Surrogate-model predictions for real and hypothetical materials (not calculations).

[ML-r²SCAN] CaTeO3 (Pnma), (010) surface: surface energy γ = 0.4 J/m^2
[ML-PBEsol] hexagonal Ba3Al2Si3 (P-62m), (0001)-oriented surface: surface energy γ = 0.6 J/m^2
[ML-r²SCAN] orthorhombic Hg4Nb2S9 (Pbcn), (010)-oriented surface: surface energy γ = 0.2 J/m^2
[ML-r²SCAN] Ba2TiO4 (Pnma), (100) surface: surface energy γ = 0.7 J/m^2
[ML-r²SCAN] monoclinic Rb3Mg2SbS6 (C2/m), (10-1)-oriented surface: surface energy γ = 0.2 J/m^2
[ML-r²SCAN] cubic KSrTiNbO6 (Fm-3m), (100)-oriented surface: surface energy γ = 1.1 J/m^2
[ML-r²SCAN] tetragonal YFeRhSi2 (P4/nmm), (101)-oriented surface: surface energy γ = 1.9 J/m^2
[ML-r²SCAN] LiAg3Ta4O12 (R3c), (01-12) surface: surface energy γ = 1.1 J/m^2
[ML-r2SCAN+rVV10] rhombohedral KSbS2 (R-3m), (11-23)-oriented surface: surface energy γ = 0.3 J/m^2
[ML-r²SCAN] Ta4CoAl3 (R-3m), (0001) surface: surface energy γ = 2.3 J/m^2
[ML-r²SCAN] tetragonal UCoP2 (P4/nmm), (110)-oriented surface: surface energy γ = 1.5 J/m^2
[ML-r²SCAN] hexagonal La2RhGa3 (P6/mmm), (11-22)-oriented surface: surface energy γ = 1.0 J/m^2